Values estimated by a neural network for possibly hypothetical materials

Q: What does ML-DFT (r2SCAN) give for the Ti2AlC/β-Ga2O3(-201) interface?
A: The interfacial energy σ is -3.80 J/m².

Q: What does ML-DFT (r2SCAN) give for the (102) surface of La2Au2SnSi (P2/m)?
A: The H adsorption energy (r2SCAN) is -0.57 eV.